Estimated by a model fitted to DFT

SiC in P63mc, interstitial Lu diffusion, 4H, charge +3 / ML-predicted r2SCAN / migration enthalpy: 2.4 eV